Within ML-r²SCAN, tetragonal GaPd4Ca2As3 (P-4m2) is found to have an ω_p of 4.4 eV.

Within ML-r2SCAN+rVV10, Sr3MgB6H8C2O20 (Pnma) is found to have a bulk modulus of 62 GPa.

Within ML-r2SCAN+rVV10, rhombohedral Sn2KRbO3 (R-3m) is found to have a formation enthalpy of -1.6 eV atom⁻¹.

Cs3La2YO6 (C2/m) was studied in ML-HSE06, where its optical permittivity ε_opt equals 3.6.

Within ML-r2SCAN+rVV10 with HSE06 band edges, orthorhombic YScO3 (100)/orthorhombic Rb2ZnCl4 (001) is found to have a VBO (YScO3 − Rb2ZnCl4) of 1.5 eV.

ZrO2 with a crystalline Ta3TiN4 overlayer was studied in ML-r²SCAN (remark: a learned potential made the glass), where its work of separation with slabs frozen at the interface geometry equals 1.9 J m-2.

amorphous Nb0.9Si0.1O2.45 on AlGaAs2 was studied in ML-r2SCAN with hybrid band edges (remark: a learned potential made the glass; this method failed a lab check), where its conduction band offset (Nb0.9Si0.1O2.45 minus AlGaAs2) equals -0.2 eV.

Within ML-r2SCAN+U, monoclinic RaMnP2O8 (C2/m) is found to have a modulus of rigidity (G) of 49 GPa.

Within ML-r2SCAN with HSE06's shift, non-crystalline Hf0.77Sc0.23O1.885 (remark: a learned potential made the glass; this method failed a lab check) is found to have a predicted band gap energy by the Tauc method of 5.5 eV.

monoclinic SnNaF3 (C2/m) was studied in ML-r²SCAN, where its electron effective mass m* equals 0.9 m₀.

Within ML-r2SCAN+rVV10 with HSE06 band edges, Fm-3m TiC(100) on I-4 InPO4(100) (remark: this method failed a lab check) is found to have an electron injection barrier of 1.9 eV.

monoclinic VTiGaBi2O9 (Cm) was studied in ML-r2SCAN+rVV10, where its formation enthalpy equals -2.2 eV atom⁻¹.

tetragonal IrO2 (100)/cubic La2Sn2O7 (100) was studied in ML-r2SCAN+rVV10 (remark: this method failed a lab check), where its work per unit area to separate the interface into two free surfaces equals 1.7 J m-2.

Within ML-HSE06, a Sr_{K} center in orthorhombic KRbSe (Pnma) (remark: further charges may be stable) is found to have a donor level (+/0) above E_v of 3.0 eV.

Within ML-r2SCAN on a learned potential's paths, Li migration by the interstitial mechanism in Li2Cu(NO3)4 (P21/c) (charge: 1, path: the easiest) is found to have an E_mig of 0.5 eV.

Within ML-r²SCAN, a dilute W solute in tetragonal Sn (I41/amd) is found to have an enthalpy of dissolution of the solute from its elemental form of 3.1 eV.

Within ML-HSE06, triclinic Bi2LiBr7 (P-1) is found to have a predicted bandgap energy of 3.5 eV.

Within ML-HSE06 with spin–orbit coupling, the Al0.5In0.5P–Zn0.5Hg0.5S heterointerface on GaAs(001) (remark: this method failed a lab check) is found to have a CBO (Hg0.5Zn0.5S − In0.5Al0.5P) of -0.9 eV.

orthorhombic HfFe2O4 (Imma) was studied in ML-r2SCAN+U, where its electron effective mass m* equals 0.7 m₀.

Within ML-r²SCAN, orthorhombic MgSi2O5 (Cmme) is found to have an optical permittivity ε_opt of 2.2.

monoclinic AlSr3LiSb2Se2 (P21/c) was studied in ML-DD-r2SCANH with spin-orbit coupling, where its predicted bandgap energy equals 1.7 eV.

Within ML-HSEsol, triclinic Ga16Mg8Te16Se15S (P1) is found to have a predicted bandgap energy of 2.2 eV.

Within ML-HSE06 with spin–orbit coupling, the In0.75Ga0.25As0.5625P0.4375–Al0.75Ga0.25As0.8125Sb0.1875 heterointerface on InP(001) (remark: this method failed a lab check) is found to have a CBO (Al0.75Ga0.25As0.8125Sb0.1875 − In0.75Ga0.25As0.5625P0.4375) of 0.7 eV.

Within ML-r2SCAN with HSE06 band edges, a Sr_{i} center in layered perovskite Nb2Sr2O7 (Cmc21) (remark: further charges may be stable) is found to have a donor level (+/0) above E_v of 4.1 eV.